Rough figures, taken from calculations and perturbed at random

When a Ca–Ca defect pair (CaHf–CaHf) in monoclinic hafnium(IV) oxide is calculated with approximate HSE06 hybrid DFT, the binding energy for Fermi energy at mid-gap (energy cost of separating the pair) is -1.12 eV. We ran approximate HSE06 hybrid DFT on interstitial H (H_i) in 2H-tungsten(IV) selenide and found that its (+/0) charge transition level above the VBM is 1.48 eV. We ran approximate HSE06 hybrid DFT on the As–vacancy pair (AsSi–VSi) in elemental silicon-I and found that its binding energy for As_Si^• + Vac_Si^× ⇌ (As_Si–Vac_Si)^• (energy cost of separating the pair) is 0.98 eV. When a Ge–F defect pair (Ge_In–F_i) in bixbyite diindium trioxide (space group Ia-3) is calculated with approximate HSE06 hybrid DFT (remark: Ge_In–F_i can rearrange into a lower defect), the (+/0) charge transition level below the CBM is 1.38 eV. We ran approximate HSE06 hybrid DFT on N on O's site next to Sr on Hf's site in HfZrO4 (space group Pc) (an ordered alloy) and found that its binding energy for N_O^• + Sr_Hf′′ ⇌ (N_O–Sr_Hf)′ (energy cost of separating the pair) is 0.4 eV. We ran approximate HSE06 hybrid DFT on an O–Zn defect pair (ON–ZnGa) in α-gallium mononitride and found that its binding energy for Fermi energy at the conduction band edge (energy cost of separating the pair) is 1.03 eV. When In on Ge's site next to a vacancy of Ge in diamond-cubic Ge (space group Fd-3m) is calculated with approximate HSE06 hybrid DFT, the binding energy for In_Ge′ + Vac_Ge^× + h⁺ ⇌ (In_Ge–Vac_Ge)^× (energy cost of separating the pair) is 1.85 eV. When B migration by the interstitial mechanism in CdTe (space group F-43m) (zinc-blende, charge +1) is calculated with approximate HSE06 hybrid DFT, the ΔEm for 3D migration is 0.24 eV. When an O–vacancy defect pair (OC–VSi) in 4H-carborundum is calculated with approximate HSE06 hybrid DFT, the (0/−) charge transition level above the VBM is 2.17 eV. We ran approximate HSE06 hybrid DFT on a Ga–H defect pair (Ga_Sn–H_i) in rutile tin(IV) oxide and found that its binding energy for Fermi energy at the conduction band edge (energy cost of separating the pair) is 1.21 eV. We ran approximate HSE06 hybrid DFT on a Hf–vacancy defect pair (HfSi–VO) in low quartz (silicon(IV) oxide) and found that its binding energy for neutral defects (energy cost of separating the pair) is 0.12 eV. We ran approximate HSE06 hybrid DFT on a Mg–Si defect pair (MgSi–SiN) in β-trisilicon tetranitride and found that its binding energy for Mg_Si′′ + Si_N^× ⇌ (Mg_Si–Si_N)′′ (energy cost of separating the pair) is 0.34 eV.